Surrogate-model predictions

hexagonal Pm (0001)/rhombohedral Bi$_{2}$Te$_{3}$ (0001)
functional: ML-r²SCAN+rVV10
remark: this method failed a lab check: work of separation
ideal work of separation: 1.89 J/m^2